Properties predicted by machine learning for possibly hypothetical materials (not simulated directly).

Calculations on a Dy atom occupying a Sr lattice site (Dy<sub>Sr</sub>) in Sr<sub>6</sub>ScAl(BO<sub>3</sub>)<sub>6</sub> [R-3, No. 148] with ML-r2SCAN with HSE06 band edges (remark: further charges may be stable; 4f levels left out) yield a (+/0) CTL above the VBM of 5.81 eV. With ML-HSE06, we obtain for a C atom occupying an O lattice site (C<sub>O</sub>) in tetragonal Mg<sub>2</sub>TiO<sub>4</sub> (remark: further charges may be stable) a (+/0) CTL above the VBM of 3.23 eV. With ML-r2SCAN with HSE06 band edges, we obtain for an In atom occupying a Cd lattice site (In<sub>Cd</sub>) in Suzuki phase Na<sub>6</sub>CdCl<sub>8</sub> (remark: further charges may be stable) a (+/0) CTL above the VBM of 3.79 eV. With ML-r2SCAN with HSE06 band edges, we obtain for interstitial O in K2ThSi3O9 [P4/nnc] (remark: further charges may be stable) a (+/0) CTL above the VBM of 1.10 eV. With ML-HSE06, we obtain for a Dy atom occupying a Zn lattice site (Dy<sub>Zn</sub>) in ZnInAlO<sub>4</sub> [Cmcm, No. 63] (remark: further charges may be stable; 4f levels left out) a (+/0) CTL above the VBM of 3.31 eV. Calculations on an Yb atom occupying a Mg lattice site (Yb<sub>Mg</sub>) in MgSiN<sub>2</sub> [Pna2<sub>1</sub>, No. 33] with ML-HSE06 (remark: further charges may be stable) yield a (+/0) CTL above the VBM of 2.78 eV. Calculations on a Sb atom occupying a Ge lattice site (Sb<sub>Ge</sub>) in GeSi<sub>7</sub> [P-43m, No. 215] with ML-HSE06 (remark: further charges may be stable) yield a (+/0) CTL above the VBM of 0.94 eV. With ML-DD-RSH-CAM, we obtain for S vacancy in CsCuSiS3 [C2/m] (remark: further charges may be stable) a (+/0) CTL above the VBM of 1.35 eV. With ML-r2SCAN with HSE06 band edges, we obtain for an In-on-Ca antisite defect (In<sub>Ca</sub>) in CaInLaO<sub>4</sub> [Cmcm, No. 63] (remark: further charges may be stable) a (+/0) CTL above the VBM of 3.61 eV. Calculations on an As atom occupying a Te lattice site (As<sub>Te</sub>) in RbHg<sub>2</sub>AlTe<sub>4</sub> [P3<sub>1</sub>21, No. 152] with ML-r2SCAN with HSE06 band edges (remark: further charges may be stable) yield a (+/0) CTL above the VBM of 0.27 eV. With ML-DD-RSH-CAM, we obtain for Sn on K's site in KZnInSe3 [Cmcm] (remark: further charges may be stable) a (+/0) CTL above the VBM of 1.84 eV. With ML-HSE06, we obtain for a Mg atom occupying a Cu lattice site (Mg<sub>Cu</sub>) in Cu<sub>2</sub>CdSiTeSe<sub>3</sub> [Cm, No. 8] (remark: further charges may be stable) a (+/0) CTL above the VBM of 1.34 eV. With ML-r2SCAN with HSE06 band edges, we obtain for a Si-on-Ga antisite defect (Si<sub>Ga</sub>) in MgGa<sub>2</sub>SiSb<sub>4</sub> [I-42m, No. 121] (remark: further charges may be stable) a (+/0) CTL above the VBM of 0.93 eV. Calculations on H at an interstitial site (H<sub>i</sub>) in Y<sub>3</sub>Au<sub>3</sub>Sb<sub>4</sub> [I-43d, No. 220] with ML-r2SCAN with HSE06 band edges (remark: further charges may be stable) yield a (+/0) CTL above the VBM of 0.91 eV. With ML-DD-RSH-CAM, we obtain for H at an interstitial site (H<sub>i</sub>) in Al<sub>3</sub>RuO<sub>6</sub> [R3, No. 146] (remark: further charges may be stable) a (+/0) CTL above the VBM of 2.80 eV. With ML-r2SCAN, we obtain for a C atom occupying a N lattice site (C<sub>N</sub>) in AlN [P6<sub>3</sub>mc, No. 186] (remark: further charges may be stable) a (+/0) CTL above the VBM of 0.81 eV. Calculations on O vacancy in CaSc2TiO6 [R3] with ML-HSE06 (remark: further charges may be stable) yield a (+/0) CTL above the VBM of 4.20 eV. Calculations on V on Mg's site in Mg2SnSiP4 [I-4] with ML-HSE06 (remark: further charges may be stable) yield a (+/0) CTL above the VBM of 1.04 eV. With ML-r2SCAN with HSE06 band edges, we obtain for Pm on Sr's site in Sr2LaAlGe2O9 [C2/c] (remark: further charges may be stable; 4f levels left out) a (+/0) CTL above the VBM of 5.00 eV. Calculations on a N atom occupying an O lattice site (N<sub>O</sub>) in dolomite-type MgSn(BO<sub>3</sub>)<sub>2</sub> with ML-DD-RSH-CAM (remark: further charges may be stable) yield a (+/0) CTL above the VBM of 2.89 eV. Calculations on a missing Si atom (v<sub>Si</sub>) in Sn<sub>5</sub>Si<sub>11</sub> [P1, No. 1] with ML-DD-RSH-CAM (remark: further charges may be stable) yield a (+/0) CTL above the VBM of 0.06 eV. Calculations on a Ti atom occupying an Al lattice site (Ti<sub>Al</sub>) in AlSb [P6<sub>3</sub>mc, No. 186] with ML-HSE06 (remark: further charges may be stable) yield a (+/0) CTL above the VBM of 0.06 eV. With ML-r2SCAN+rVV10 with HSE06 band edges, we obtain for a Gd atom occupying a Zn lattice site (Gd<sub>Zn</sub>) in AgCuZnSnTe<sub>4</sub> [I-4, No. 82] (remark: further charges may be stable; 4f levels left out) a (+/0) CTL above the VBM of 0.42 eV. Calculations on a Mg atom occupying a Cu lattice site (Mg<sub>Cu</sub>) in Cu<sub>2</sub>CdSnS<sub>4</sub> [I-42m, No. 121] with ML-r2SCAN with HSE06 band edges (remark: further charges may be stable) yield a (+/0) CTL above the VBM of 1.07 eV.